Estimated by a model fitted to DFT

crystal, method, remark, work of separation [J/m²]
FeAl6(001) (Cmcm)/Sn(100) (I4_1/amd) interface, estimated r2SCAN+rVV10, -, 1.6
Cu2HgSiSe4(010) (Pmn2_1)/SrMg2As2(10-11) (P-3m1) interface, estimated r2SCAN+rVV10, -, 0.5
Pd(110) (Fm-3m)/Tl2PtCl6(110) (Fm-3m) interface, estimated r2SCAN+rVV10, this method failed a lab check: work of separation, 1
Fe3C(110) (Pnma)/Co2B(110) (I4/mcm) interface, estimated r2SCAN+rVV10, -, 4.4
V3S(110) (I-42m)/ScPtSb(110) (F-43m) interface, estimated r2SCAN+rVV10, this method failed a lab check: work of separation, 2.3
Lu(10-11) (P6_3/mmc)/InAs(110) (F-43m) interface, estimated r2SCAN+rVV10, this method failed a lab check: work of separation, 2.3
CdF2(111) (Fm-3m)/NiCl2(0001) (R-3m) interface, estimated r2SCAN+rVV10, -, 0.3
CuPd(110) bonded to MgTiO3(10−14), estimated r2SCAN+rVV10, this method failed a lab check: a work of adhesion's change between two substrates, 1.1